Machine-learning estimates for materials that may not exist:

ML-DFT-HSE06 gives LiVWO6 in R3 an estimated band gap of 3.9 eV.
ML-DFT-HSE06 predicts that Fe3LiO5Rh in R-3m has an estimated band gap of 1.8 eV.